These calculated values have been blurred a little, so none is exact

- β-Ga2O3, Cl_O-Ge_Ga pair: approximate HSE06 +2/0 level relative to the VBM 3.89 eV
- HfZrO4 (Pc), first-neighbour pair formed by the Mg_Hf substitutional defect and the Ga_Hf substitutional defect, an ordered alloy: approximate HSE06 (remark: the host may rearrange around Ga_Hf–Mg_Hf(+2); the host may rearrange around Ga_Hf–Mg_Hf(+1)) position of the +2/+1 level above the VBM 0.46 eV
- monoclinic ZrO2, nearest-neighbor pair of a missing oxygen atom and nitrogen at an oxygen site: approximate HSE06 (remark: N_O–v_O(+6) may not be converged) location of ε(+6/+4) above the valence band edge 1.32 eV
- m-HfO2, nearest-neighbor pair of Sr on the Hf site and Nb replacing a Hf atom: approximate HSE06 ε(-2/-3) above the valence band maximum 4.79 eV